Estimates for ideal, clean interfaces

## rhombohedral PdCoO2(01-15) on a CsCl-type ErMg(110) substrate
ML-predicted r2SCAN+rVV10 results
ideal work of separation: 4.35 J m⁻²